Rough figures, taken from calculations and perturbed at random.

For the (+/0) defect level above the top of the valence band of an aluminum–oxygen divacancy (VAl–VO) in alpha-Al2O3 (#167), approximate PBE0 yields 1.4 eV.
When Sb_Ge or Sb_Si at the Ge/Si0.25Ge0.75(001) heterointerface (2D concentration of 1.59×10¹⁴ atoms per cm²) (remark: the alloy is an ordered stand-in) is treated with approximate DFT-HSE06, the energy to move the dopant from the main interface site to the Ge site in the third atomic layer of Si0.25Ge0.75 is about 0.01 eV.
Within the approximate DFT-HSE06 approximation, the (2+/+) defect level below the bottom of the conduction band for a Ca dopant on an Al site next to a Ca dopant on an Al site (CaAl–CaAl) in alpha-Al2O3 (#167) (remark: the host may rearrange around Ca_Al–Ca_Al(+2); the host may rearrange around Ca_Al–Ca_Al(+1)) takes the value 8.35 eV.
Using approximate r²SCAN+rVV10, we find that the work of interfacial separation for Y2MoO6(010) deposited on Cu3VSe4(110) is about 0.8 J/m^2.
The approximate DFT-r2SCAN E_seg (relative to bulk GaAs) for B in place of Al or Ga at the interface of Al0.25Ga0.75As on GaAs(001) (1.56×10¹⁴ per cm²) is about 0.01 eV.
For the diffusion activation energy Q for Ga migration by the vacancy mechanism in Rh (Fm-3m, fcc, on Rh's site, paired with a vacancy of Rh), the approximate DFT-r2SCAN value is about 3.13 eV.
Estimated E_seg (relative to bulk In0.5Al0.5As) for Sc replacing Al, Ga or In at the interface of In0.5Al0.5As grown on (001) In0.5Ga0.5As (2D concentration of 0.72×10¹⁴ atoms per cm²) (approximate DFT-r2SCAN): about 0.0 eV.
For a N dopant on an O site next to a S dopant on an O site (NO–SO) in beta-Ga2O3 (#12), approximate DFT-r2SCAN gives the metastable (0/-) defect level above the top of the valence band as 1.1 eV.
With the approximate DFT-r2SCAN functional, the E_mig within the (0 0 1) plane for Sn diffusing interstitially in bulk 2H-MoS2 (q=+2) (remark: r2SCAN's barrier changed by -0.30 eV from the smaller supercell to the larger, so it may not be converged in the cell's size) works out to about 1.72 eV.
The approximate r²SCAN+rVV10 result for the work of interfacial separation of ScPd3(100) deposited on TiSi2(010) (Cmcm) is about 4.45 J/m^2.
In approximate r²SCAN+rVV10, the work of interfacial separation associated with Cu3Au(111) deposited on TaB2(0001) is about 4.5 J/m^2.
